Estimated by a model fitted to DFT

{"formula": "Pm-3m NbIr3(110) on P31c Si3N4(10-10)", "xc": "ML-r²SCAN+rVV10", "remark": "this method failed a lab check: work of separation", "work of separation per unit area [J/m^2]": 3.69}
{"formula": "YSi2(10-10) (P6/mmm) on an Ir2P(100) (Fm-3m) substrate", "xc": "ML-r²SCAN+rVV10", "work of separation per unit area [J/m^2]": 6.73}
{"formula": "La(0001) (P63/mmc) on a LiO(0001) (P63/mmc) substrate", "xc": "ML-r²SCAN+rVV10", "remark": "this method failed a lab check: work of separation", "work of separation per unit area [J/m^2]": 9.1}
{"formula": "Fe3O4(110) (Fd-3m) on a LiH(100) (Fm-3m) substrate", "xc": "ML-r²SCAN+rVV10", "remark": "this method failed a lab check: work of separation", "work of separation per unit area [J/m^2]": 1.42}
{"formula": "TaRu(111) (P4/mmm) on a Ni3Sn4(100) (C2/m) substrate", "xc": "ML-r²SCAN+rVV10", "work of separation per unit area [J/m^2]": 3.95}
{"formula": "Im-3m Fe(110) on I4/mmm La2BiO2(103)", "xc": "ML-r²SCAN+rVV10", "work of separation per unit area [J/m^2]": 1.86}
{"formula": "PdHg(101) (P4/mmm) on a NbAu2(10-11) (P6/mmm) substrate", "xc": "ML-r²SCAN+rVV10", "work of separation per unit area [J/m^2]": 2.57}
{"formula": "NbSb2(20-1) (C2/m) on a Ni2Si(001) (Pnma) substrate", "xc": "ML-r²SCAN+rVV10", "work of separation per unit area [J/m^2]": 2.36}
{"formula": "SrCN2(01-12) (R-3m) on a TlInSe2(110) (I4/mcm) substrate", "xc": "ML-r²SCAN+rVV10", "work of separation per unit area [J/m^2]": 0.77}
{"formula": "Pm-3m TmIn3(110) on I4/mcm Ta2Ni(211)", "xc": "ML-r²SCAN+rVV10", "work of separation per unit area [J/m^2]": 3.23}
{"formula": "Mo3Si(110) (Pm-3n) on a Pt(110) (Fm-3m) substrate", "xc": "ML-r²SCAN+rVV10", "work of separation per unit area [J/m^2]": 6.28}
{"formula": "P4/nmm InBi(001) on Fm-3m ThP(100)", "xc": "ML-r²SCAN+rVV10", "work of separation per unit area [J/m^2]": 0.72}
{"formula": "P63/mmc Ti(10-10) on Cmcm YSi(010)", "xc": "ML-r²SCAN+rVV10", "work of separation per unit area [J/m^2]": 2.47}
{"formula": "LuMg(100) (Pm-3m) on an Y2C(10-14) (R-3m) substrate", "xc": "ML-r²SCAN+rVV10", "work of separation per unit area [J/m^2]": 2.43}
{"formula": "Sr(10-10) (P63/mmc) on an AlPO4(0001) (P3121) substrate", "xc": "ML-r²SCAN+rVV10", "remark": "this method failed a lab check: work of separation", "work of separation per unit area [J/m^2]": 2.26}
{"formula": "Ta2AlC(0001) (P63/mmc) on an IrGe4(0001) (P3121) substrate", "xc": "ML-r²SCAN+rVV10", "work of separation per unit area [J/m^2]": 4.25}
{"formula": "Zn(0001) coating on SiO2(101) (α-cristobalite structure)", "xc": "ML-r²SCAN+rVV10", "remark": "this method failed a lab check: a work of adhesion's change between two substrates", "interface separation energy [J/m^2]": 0.24}
{"formula": "Ta5B6(010) (Cmmm) on a LaZn(110) (Pm-3m) substrate", "xc": "ML-r²SCAN+rVV10", "work of separation per unit area [J/m^2]": 3.34}
{"formula": "VFeSb(110) (F-43m) on a KPrS2(10-14) (R-3m) substrate", "xc": "ML-r²SCAN+rVV10", "work of separation per unit area [J/m^2]": 0.96}
{"formula": "P4/mmm MnGa(001) on F-43m ZnSe(100)", "xc": "ML-r²SCAN+rVV10", "remark": "this method failed a lab check: work of separation", "work of separation per unit area [J/m^2]": 1.71}
{"formula": "HfZrO4(001) (P21) [ferroelectric hafnia (100)] on an OsAl2(001) (I4/mmm) substrate", "xc": "ML-r²SCAN+rVV10", "work of separation per unit area [J/m^2]": 2.24}
{"formula": "TaN(10-11) (P-62m) on a LiBr(110) (Fm-3m) substrate", "xc": "ML-r²SCAN+rVV10", "remark": "this method failed a lab check: work of separation", "work of separation per unit area [J/m^2]": 1.07}
{"formula": "PdSi(111) (Pnma) on a MgBr2(0001) (P-3m1) substrate", "xc": "ML-r²SCAN+rVV10", "remark": "this method failed a lab check: work of separation", "work of separation per unit area [J/m^2]": 0.3}
{"formula": "P63/mmc PdTe(10-11) on Pbcn W2C(101)", "xc": "ML-r²SCAN+rVV10", "work of separation per unit area [J/m^2]": 3.05}
{"formula": "YIr2(110) (Fd-3m) on a Sb2Te(0001) (P-3m1) substrate", "xc": "ML-r²SCAN+rVV10", "work of separation per unit area [J/m^2]": 2.01}
{"formula": "Fm-3m NbN(100) on Immm V3B4(110)", "xc": "ML-r²SCAN+rVV10", "work of separation per unit area [J/m^2]": 3.97}
{"formula": "MgPd(100) (Pm-3m) on a PbBr2(100) (Pnma) substrate", "xc": "ML-r²SCAN+rVV10", "remark": "this method failed a lab check: work of separation", "work of separation per unit area [J/m^2]": 0.77}
{"formula": "MgPd(110) (Pm-3m) on an AlInAs2(100) (P-4m2) [zincblende (110)] substrate", "xc": "ML-r²SCAN+rVV10", "remark": "this method failed a lab check: work of separation", "work of separation per unit area [J/m^2]": 1.44}
{"formula": "I-42m Cu2CdGeTe4(001) on P4/nmm TmOI(001)", "xc": "ML-r²SCAN+rVV10", "work of separation per unit area [J/m^2]": 0.22}
{"formula": "MgGeP2(100) (I-42d) on a CdS(110) (F-43m) substrate", "xc": "ML-r²SCAN+rVV10", "work of separation per unit area [J/m^2]": 0.75}
{"formula": "AgCuS(010) (Cmcm) on a CuInSe2(110) (I-42d) substrate", "xc": "ML-r²SCAN+rVV10", "work of separation per unit area [J/m^2]": 0.44}
{"formula": "Mg(10-11) (P63/mmc) on a Ca4P2O(110) (I4/mmm) substrate", "xc": "ML-r²SCAN+rVV10", "remark": "this method failed a lab check: work of separation", "work of separation per unit area [J/m^2]": 0.7}